Machine-learning estimates, not calculations

P-3m1 TiTe2(0001) on P4/mmm FePt(001) was studied in ML-r²SCAN+rVV10, where its work of separation equals 1.48 J/m².

Pm-3m Ni3Si(110) on I-42d CuAlTe2(110) was studied in ML-r²SCAN+rVV10 (remark: this method failed a lab check: work of separation), where its work of separation equals 2.48 J/m².

I-43d Y2C3(110) on P-1 Te3SeO8(001) was studied in ML-r²SCAN+rVV10 (remark: this method failed a lab check: work of separation), where its work of separation equals 1.54 J/m².

Within ML-r²SCAN+rVV10, a chromium dioxide (101)/tetragonal lead titanate (100) stack (remark: this method failed a lab check: work of separation) is found to have a work of separation of 1.67 J/m².